Rough figures, taken from calculations and perturbed at random

When O on S's site next to a vacancy of S in 2H-WS2 [P63/mmc] is calculated with approximate HSE06, the acceptor level (-/0) above Ev is 1.33 eV.

When the Al–C complex (Al_Zr–C_O) in monoclinic ZrO2 [P2_1/c] is calculated with approximate HSE06 (remark: the host may rearrange around Al_Zr–C_O(+5); Al_Zr–C_O(+5) may not be converged), the transition level (3+/5+) above Ev is 2.58 eV.